Estimated by a model fitted to DFT

When the α2-Ti₃Al (0001)/tetragonal iron platinum (001) interface is calculated with surrogate r2SCAN+rVV10, the work of separation (WoS) is 5.13 J/m². We ran surrogate r2SCAN+rVV10 on the cubic HfW₂ (111)/cubic SrMg (111) interface and found that its work of separation (WoS) is 2.8 J/m². When cadmium (0001) in contact with wolframite-type indium tantalate (010) is calculated with surrogate r2SCAN+rVV10 (remark: this method failed a lab check: a work of adhesion's change between two substrates), the interfacial cleavage energy is 0.75 J/m². When the orthorhombic SrNbO₃ (100)/cubic scandium trialuminide (110) interface is calculated with surrogate r2SCAN+rVV10, the work of separation (WoS) is 2.08 J/m². When the orthorhombic palladium tetrafluoride (100)/wurtzite-derived Mg₂PN₃ (100) interface is calculated with surrogate r2SCAN+rVV10, the work of separation (WoS) is 3.28 J/m². When the rutile iridium oxide (100)/trigonal magnesium bromide (0001) interface is calculated with surrogate r2SCAN+rVV10 (remark: this method failed a lab check: work of separation), the work of separation (WoS) is 0.36 J/m². We ran surrogate r2SCAN+rVV10 on the cubic rubidium auride (110)/ilmenite-type calcium stannate (011̄2) interface and found that its work of separation (WoS) is 0.74 J/m². When the tetragonal barium titanate (100)/silica (100) [P4₁2₁2] interface is calculated with surrogate r2SCAN+rVV10, the work of separation (WoS) is 2.79 J/m². When I4/mmm Pt2Si(112) on Cc Ga2Se3(010) is calculated with surrogate r2SCAN+rVV10 (remark: this method failed a lab check: work of separation), the work of separation (WoS) is 1.28 J/m². When Pm-3m LuPd(100) on P21/c La2SiO5(10-1) is calculated with surrogate r2SCAN+rVV10 (remark: this method failed a lab check: work of separation), the work of separation (WoS) is 1.28 J/m². When the C15 YRh₂ (110)/cubic SiGe (110) interface is calculated with surrogate r2SCAN+rVV10 (remark: this method failed a lab check: work of separation), the work of separation (WoS) is 3.68 J/m². When Pm-3m MgAu(110) on P63/mmc VP(10-10) is calculated with surrogate r2SCAN+rVV10, the work of separation (WoS) is 1.66 J/m². We ran surrogate r2SCAN+rVV10 on the cubic iridium (100)/orthorhombic Cs₂Se₃ (010) interface (remark: this method failed a lab check: work of separation) and found that its work of separation (WoS) is 1.84 J/m². We ran surrogate r2SCAN+rVV10 on the hexagonal niobium diboride (112̄0)/rhombohedral RbPrSe₂ (101̄1) interface (remark: this method failed a lab check: work of separation) and found that its work of separation (WoS) is 0.8 J/m². When the hcp thallium (101̄0)/kesterite CZTS (100) interface is calculated with surrogate r2SCAN+rVV10 (remark: this method failed a lab check: work of separation), the work of separation (WoS) is 1.03 J/m². We ran surrogate r2SCAN+rVV10 on the cubic beryllium selenide (110)/orthorhombic Ba₂ZnSb₂ (110) interface and found that its work of separation (WoS) is 0.42 J/m². We ran surrogate r2SCAN+rVV10 on the orthorhombic platinum monogermanide (001)/hexagonal strontium (0001) interface and found that its work of separation (WoS) is 2.16 J/m². We ran surrogate r2SCAN+rVV10 on the hexagonal Nb₃Se₄ (101̄0)/cubic cesium hexachloroplatinate (110) interface (remark: this method failed a lab check: work of separation) and found that its work of separation (WoS) is 0.98 J/m². When Pm-3n Nb3Te(111) on P63/mmc Ti(10-10) is calculated with surrogate r2SCAN+rVV10, the work of separation (WoS) is 4.19 J/m². When the oP₁₀-CrB₄ (100)/monoclinic Sr₂Ru₃O₁₀ (101̄) interface is calculated with surrogate r2SCAN+rVV10, the work of separation (WoS) is 4.8 J/m². We ran surrogate r2SCAN+rVV10 on P63/mmc Ti2InN(0001) on Fd-3m YPt2(111) and found that its work of separation (WoS) is 4.91 J/m². We ran surrogate r2SCAN+rVV10 on the cubic indium phosphide (110)/defect chalcopyrite zinc indium telluride (001) interface and found that its work of separation (WoS) is 0.66 J/m². When the fcc gold (111)/tetragonal tetrapalladium sulfide (100) interface is calculated with surrogate r2SCAN+rVV10, the work of separation (WoS) is 2.8 J/m². When the cubic TaIr₃ (100)/cubic cadmium selenide (100) interface is calculated with surrogate r2SCAN+rVV10 (remark: this method failed a lab check: work of separation), the work of separation (WoS) is 2.71 J/m².